Surrogate-model predictions

| Crystal | Theory | Remark | Ideal work of separation [J/m^2] |
|---|---|---|---|
| Fe(110) in contact with CrB-type NbB(111) | surrogate r2SCAN+rVV10 | this method has passed no lab check, and failed one on pairs that react | 4.55 |
| Cu(110) [Fm-3m]/LuNbO4(110) [C2/c] interface | surrogate r2SCAN+rVV10 | this method failed a lab check: work of separation | 1.1 |